Neural-network predictions (not simulated directly):

## Ga$_2$SnTe$_4$ (I4)
ML-r2SCAN+rVV10 results
effective mass of a hole (m*$_h$): 0.47 m₀

## KWO3F (P21/m)
ML-r2SCAN results
effective mass of a hole (m*$_h$): 6.8 m₀

## F$_3$LiMg (R3c)
ML-r2SCAN results
effective mass of a hole (m*$_h$): 9.9 m₀

## As$_3$Cs$_3$Pb$_3$Se$_{11}$ (P2$_1$3)
ML-r2SCAN+rVV10 results
effective mass of a hole (m*$_h$): 4.6 m₀

## CoPd3O6 (Cmmm)
ML-r2SCAN+U results
effective mass of a hole (m*$_h$): 1.56 m₀

## PS$_4$Y (P3c1)
ML-r2SCAN+rVV10 results
effective mass of a hole (m*$_h$): 1.62 m₀

## Cd$_3$Na$_2$S$_6$ (P1)
ML-r2SCAN+rVV10 results
effective mass of a hole (m*$_h$): 1.79 m₀

## ordered Cs$_{0.5}$K$_{0.5}$H$_2$ (P1)
ML-r2SCAN results
effective mass of a hole (m*$_h$): 1.91 m₀

## AuNiO$_4$Rb$_2$ (Amm2)
ML-r2SCAN, without spin-orbit coupling, averaged at 300 K, over all directions results
average hole effective mass: 4.0 m₀

## CaMg$_2$P$_2$ (P$\bar{3}$m1)
ML-r2SCAN+rVV10, without spin-orbit coupling, averaged at 300 K, over all directions results
average hole effective mass: 0.59 m₀

## MnC6N4H8Cl2 (P-3m1)
ML-r2SCAN+rVV10 results
effective mass of a hole (m*$_h$): 11.4 m₀

## As$_6$HgSi$_3$Zn$_2$ (Fdd2)
ML-r2SCAN+rVV10 results
effective mass of a hole (m*$_h$): 0.38 m₀

## Ag$_3$NbS$_4$ (Pmn2$_1$)
ML-r2SCAN results
effective mass of a hole (m*$_h$): 1.24 m₀

## F$_{10}$RbVXe$_2$ (I4/mcm)
ML-r2SCAN+rVV10 results
effective mass of a hole (m*$_h$): 6.4 m₀

## AcKO$_8$S$_2$ (P$\bar{1}$)
ML-r2SCAN results
effective mass of a hole (m*$_h$): 9.5 m₀

## Ca6YTiAl6O18 (P-1)
ML-r2SCAN results
effective mass of a hole (m*$_h$): 27.4 m₀